# Values estimated by a neural network for possibly hypothetical materials (not calculations)

ML-r²SCAN with hybrid band edges run on interface between amorphous La₀.₇Ti₀.₃O₁.₄₁N₀.₁₆ and GaSb (remark: a learned potential made the glass; this method failed a lab check) finished: conduction band offset (CBO, La₀.₇Ti₀.₃O₁.₄₁N₀.₁₆ minus GaSb) = 2.04 eV
ML-r²SCAN with hybrid band edges run on interface between amorphous Mg₀.₇Si₀.₃O₁.₃ and GaN (remark: a learned potential made the glass; this method failed a lab check) finished: conduction band offset (CBO, Mg₀.₇Si₀.₃O₁.₃ minus GaN) = 2.27 eV
ML-r²SCAN with hybrid band edges run on amorphous La0.7Y0.3O1.5 on Ga2AsP (remark: a learned potential made the glass; this method failed a lab check) finished: conduction band offset (CBO, La₀.₇Y₀.₃O₁.₅ minus Ga₂AsP) = 1.45 eV
ML-r²SCAN with hybrid band edges run on interface between amorphous Nb₀.₈Hf₀.₂O₂.₄ and 4H-SiC (remark: a learned potential made the glass; this method failed a lab check) finished: conduction band offset (CBO, Nb₀.₈Hf₀.₂O₂.₄ minus 4H-SiC) = -0.13 eV
ML-r²SCAN with hybrid band edges run on interface between amorphous Si₀.₉Y₀.₁O₁.₉₅ and SiGe₃ (remark: a learned potential made the glass; this method failed a lab check) finished: conduction band offset (CBO, Si₀.₉Y₀.₁O₁.₉₅ minus SiGe₃) = 3.78 eV
ML-r²SCAN with hybrid band edges run on interface between amorphous In₀.₈Hf₀.₂O₁.₃₇N₀.₁₅ and GaN (remark: a learned potential made the glass; this method failed a lab check) finished: conduction band offset (CBO, In₀.₈Hf₀.₂O₁.₃₇N₀.₁₅ minus GaN) = -1.10 eV
ML-r²SCAN with hybrid band edges run on interface between amorphous Sn₀.₈Lu₀.₂O₁.₉ and GaN (remark: a learned potential made the glass; this method failed a lab check) finished: conduction band offset (CBO, Sn₀.₈Lu₀.₂O₁.₉ minus GaN) = -0.90 eV
ML-r²SCAN with hybrid band edges run on interface between amorphous Ta₀.₈Si₀.₂O₁.₆ and 4H-SiC (remark: a learned potential made the glass; this method failed a lab check) finished: conduction band offset (CBO, Ta₀.₈Si₀.₂O₁.₆ minus 4H-SiC) = 0.42 eV